Learned estimates of DFT results for known or invented materials

Crystal & Space group & Functional & Formation enthalpy [eV per atom] \\
\hline
InWO & P$\bar{3}$ & ML-r2SCAN+rVV10 & -1.00 \\